Calculated results with some random noise added

At the approximate r²SCAN level, Cr_i diffusion in aluminum nitride AlN (q=+3, unpaired electrons: 3) shows a migration barrier (within the (0 0 1) plane) of 2.44 eV.

At the approximate HSE level, a complex of a silicon atom occupying a gallium lattice site and a silicon atom occupying a gallium lattice site in gallium phosphide GaP shows a transition level above valence band (+1/0) of 1.98 eV.

At the approximate HSE level, Mg_i diffusion in hexagonal BN (P6_3/mmc, no. 194) (q=+2) shows a migration barrier (within the (0 0 1) plane) of 1.04 eV.

According to approximate HSE, a complex of a barium atom occupying a hafnium lattice site and a silicon atom occupying a hafnium lattice site in baddeleyite-type HfO2 (remark: the host may rearrange around Ba_Hf–Si_Hf(0); the host may rearrange around Ba_Hf(0)) has a binding energy (positive if they attract) (between neutral defects) of 2.23 eV.

According to approximate HSE, Be_i diffusion in bulk 2H-MoS2 (P6_3/mmc, no. 194) (q=+2) has a migration barrier (within the (0 0 1) plane) of 0.84 eV.

According to approximate HSE, a complex of a carbon atom occupying an oxygen lattice site and a gallium atom occupying a zirconium lattice site in monoclinic ZrO2 has a binding energy (positive if they attract) (Fermi level at the conduction band's bottom) of 0.42 eV.

At the approximate HSE level, a complex of an yttrium atom occupying a hafnium lattice site and an oxygen monovacancy in zircon-type HfSiO4 shows a transition level above valence band (+1/-1) of 3.46 eV.

At the approximate HSE level, a complex of an aluminum atom occupying a silicon lattice site and the copper interstitial in alpha-quartz SiO2 (remark: the host may rearrange around Al_Si–Cu_i(-2); the host may rearrange around Cu_i(-1)) shows a binding energy (positive if they attract) (Al_Si(-1) + Cu_i(-1) → Al_Si–Cu_i(-2)) of -0.36 eV.

At the approximate r²SCAN level, silver-vacancy-assisted migration of silver-site zirconium in Ag shows a migration barrier (in all three dimensions) of 0.67 eV.

According to approximate r²SCAN, Cr migration by the vacancy mechanism in Al (Fm-3m) (fcc, on Al's site, paired with a vacancy of Al) (remark: The lowest form has the vacancy as far from the guest as the definition allows, so they may repel, and be kept together only by the definition) has a migration barrier (in all three dimensions) of 0.9 eV.

According to approximate HSE, a complex of a vanadium atom occupying a silicon lattice site and the hydrogen interstitial in 4H-SiC has a transition level above valence band (-1/-2) of 2 eV.

According to approximate HSE, a complex of carbon at a substitutional site and the sodium interstitial in Si (remark: the host may rearrange around C_Si–Na_i(0)) has a binding energy (positive if they attract) (between neutral defects) of -0.57 eV.

According to approximate HSE, a complex of a calcium atom occupying a lanthanum lattice site and a lanthanum monovacancy in rhombohedral LaAlO3 (R-3c, no. 167) (remark: Ca_La–v_La(-4) may not be converged) has a binding energy (positive if they attract) (Ca_La(-1) + v_La(-3) → Ca_La–v_La(-4)) of -0.59 eV.

At the approximate r²SCAN level, Ni_i diffusion in fluorite-type CaF2 (Fm-3m, no. 225) (q=0) shows a migration barrier (in all three dimensions) of 0.29 eV.

According to approximate HSE, a complex of an aluminum atom occupying a zirconium lattice site and a tungsten atom occupying a hafnium lattice site in hafnium zirconium oxide HfZrO4 (Pc, no. 7) (ordered alloy) (remark: some electrons of Al_Zr–W_Hf(-4) may be the host's own) has a transition level above valence band (-3/-4) of 5.49 eV.

At the approximate HSE level, F on O's site next to Li on Ga's site in beta-Ga2O3 (C2/m) shows a transition level above valence band (0/-1) of 1.33 eV.

At the approximate HSE level, a complex of an oxygen monovacancy and the hydrogen interstitial in theta-Al2O3 (remark: the atom fills the vacancy) shows a transition level below conduction band (+3/+1) of 4.31 eV.

According to approximate HSE, a complex of a beryllium atom occupying a gallium lattice site and a phosphorus atom occupying a nitrogen lattice site in gallium nitride GaN (remark: Be_Ga–P_N(+5) can rearrange into a lower defect; Be_Ga–P_N(+5) has rearranged away from the named sites; Be_Ga–P_N(+5) may not be converged; Be_Ga–P_N can rearrange into a lower defect) has a binding energy (positive if they attract) (Be_Ga(0) + P_N(+1) + 4 h⁺ → Be_Ga–P_N(+5)) of 3.17 eV.

At the approximate HSE level, a complex of a gallium atom occupying an indium lattice site and a zirconium atom occupying an indium lattice site in bixbyite In2O3 shows a binding energy (positive if they attract) (Fermi level at the conduction band's bottom) of 0.02 eV.

According to approximate HSE, a complex of arsenic at a substitutional site and oxygen at a substitutional site in cubic diamond (C) has a binding energy (positive if they attract) (As_C(+1) + O_C(0) → As_C–O_C(+1)) of 1.52 eV.

At the approximate HSE level, a complex of a fluorine atom occupying an oxygen lattice site and interstitial oxygen in cubic Y2O3 (Ia-3, no. 206) (remark: F_O–O_i(-1) has rearranged away from the named sites; F_O–O_i(-2) has rearranged away from the named sites; at or just beyond a band edge in HSE06) shows a transition level above valence band (-1/-2) of 6 eV.

At the approximate HSE level, a complex of a boron atom occupying a germanium lattice site and the fluorine interstitial in zinc-blende SiGe (F-43m, no. 216) (ordered alloy) (remark: B_Ge–F_i(0) can rearrange into a lower defect; B_Ge–F_i can rearrange into a lower defect; F_i can rearrange into a lower defect) shows a binding energy (positive if they attract) (between neutral defects) of 1.43 eV.

At the approximate HSE level, Ga on Zn's site next to Zn on Ga's site in InGaZnO4 (P2/m) (an ordered alloy) shows a binding energy (positive if they attract) (Ga_Zn(+1) + Zn_Ga(-1) → Ga_Zn–Zn_Ga(0)) of 0.49 eV.

At the approximate HSE level, a complex of a strontium atom occupying a lanthanum lattice site and the hydrogen interstitial in A-La2O3 shows a binding energy (positive if they attract) (Sr_La(-1) + H_i(+1) → Sr_La–H_i(0)) of 0.57 eV.